# Surrogate-model predictions (not calculations)

At the ML-r2SCAN level, AuGaTe2 (space group I-42m, no. 121) shows an arithmetic mean of the phonon frequencies of 111 cm^-1.